Estimates, from a fitted model

Reminder to self: ML-estimated highest optical phonon frequency of TmTaCu2O6 = 806 cm⁻¹.